Estimates, from a fitted model

# ML-estimated elastic stiffness constant C44 [GPa]; ML-estimated shear modulus μ [GPa]; ML-estimated volume per atom [Å³]; ML-estimated formation enthalpy [eV/atom]
LiBrO₃: 18.0 19.4 13.27 -0.74
Rh1.58Pb1.42: 48.1 50 20.3 -0.17
Tl₂Sr₂RbF₇: 14.6 15.4 19.86 -3.10
Nb₀.₇Mo₀.₃: 38.9 55 17.16 -0.08
GdOPd (P6̄2m, no. 189): 49.7 48.5 15.91 -2.21
Si0.81Au0.19: 34.7 46.1 17.46 0.03
GaO: 33.7 38.1 14.67 -1.99
PrBaK₃Cl₈: 8.5 10.1 30.6 -2.55